# Machine-learning estimates for real and hypothetical materials

| Formula | Space group | System | Method | E_vac − EF [eV] |
|---|---|---|---|---|
| NiSr3Ba (001) surface | #107 | - | ML-r²SCAN | 2.50 |
| Ti17Er4N14 (001) surface | #129 | - | ML-r²SCAN | 2.53 |
| Al2GaV3 (10-11) surface | #194 | - | ML-r²SCAN | 4.23 |
| PbNb3C2S2 (01-15) surface | #166 | - | ML-r²SCAN | 4.11 |
| Co2CeC2 (101) surface | #139 | - | ML-r²SCAN | 3.41 |
| Si2Ti3N4 | C2/m | (201) surface | ML-r²SCAN | 3.76 |
| Zn4Sb3O4 (010) surface | #38 | - | ML-r²SCAN | 4.51 |
| Ag4CuAl4Mg3Ca3 (10-10) surface | #191 | - | ML-r²SCAN | 3.35 |
| Cu2Ge7 (01-11) surface | #164 | - | ML-r²SCAN | 4.64 |
| Ir2Ta (001) surface | #65 | - | ML-r²SCAN | 4.83 |
| GaMgSr3 (021) surface | #63 | - | ML-r²SCAN | 2.62 |
| Ga2MgLa2 (211) surface | #127 | - | ML-r²SCAN | 3.25 |